Surrogate-model predictions

Task: estimate the ML-r2SCAN+rVV10 result for Mo2B(001) [I4/mcm] deposited on Gd3BiO3(100) [C2/m] (remark: this method failed a lab check: work of separation).
Answer: W_sep 2.7 J/m2

Q: What does ML-r2SCAN+rVV10 give for ScAuSn(100) [F-43m] deposited on SnO2(110) [P42/mnm]?
A: The W_sep is 1.9 J/m2.

Task: estimate the ML-r2SCAN+rVV10 result for LaCuOSe(100) [P4/nmm] deposited on Bi2O2Te(103) [I4/mmm].
Answer: W_sep 0.8 J/m2

Task: estimate the ML-r2SCAN+rVV10 result for Zr(0001)/B-ended aluminium diboride-structured MgB2(0001) (remark: this method has passed no lab check, and failed one on pairs that react).
Answer: W_sep 7.6 J/m2

Q: What does ML-r2SCAN+rVV10 give for Ag(111) [Fm-3m] deposited on InP(111)A [F-43m] (remark: this method failed a lab check: work of separation)?
A: The W_sep is 1.2 J/m2.

Task: estimate the ML-r2SCAN+rVV10 result for R-3 CaSnO3(0001) on Fd-3m Si(110).
Answer: W_sep 0.4 J/m2

Task: estimate the ML-r2SCAN+rVV10 result for BaZnF4(010) [Cmc21] deposited on CuGaTe2(110) [I-42d].
Answer: W_sep 0.5 J/m2

Q: What does ML-r2SCAN+rVV10 give for Nb3Te(111) [Pm-3n] deposited on DyH2(111) [Fm-3m]?
A: The W_sep is 2.2 J/m2.

Q: What does ML-r2SCAN+rVV10 give for SrNbO3(101) [Pnma] deposited on NbN(10-10) [P-6m2]?
A: The W_sep is 2.5 J/m2.

Task: estimate the ML-r2SCAN+rVV10 result for Fm-3m Tl2PtCl6(110) on Pa-3 MgTe2(110).
Answer: W_sep 0.5 J/m2

Task: estimate the ML-r2SCAN+rVV10 result for Nb3B4(001) [Immm] deposited on Nb(110) [Im-3m].
Answer: W_sep 4.2 J/m2

Task: estimate the ML-r2SCAN+rVV10 result for P6/mmm BaAg5(10-10) on R-3c Ba3W2O9(11-20) (remark: this method failed a lab check: work of separation).
Answer: W_sep 1.2 J/m2

Q: What does ML-r2SCAN+rVV10 give for TiO(201) [C2/m] deposited on NaCl(110) [Fm-3m] (remark: this method failed a lab check: work of separation)?
A: The W_sep is 0.7 J/m2.

Q: What does ML-r2SCAN+rVV10 give for Pb(110) [Fm-3m] deposited on TiN(100) [Fm-3m]?
A: The W_sep is 0.8 J/m2.

Task: estimate the ML-r2SCAN+rVV10 result for GeTe(110) [Fm-3m] deposited on RbI(110) [Fm-3m].
Answer: W_sep 0.2 J/m2

Task: estimate the ML-r2SCAN+rVV10 result for Tl(0001)/Al2O3(100) (β-gallia type) (remark: this method failed a lab check: a work of adhesion's change between two substrates).
Answer: W_sep 0.5 J/m2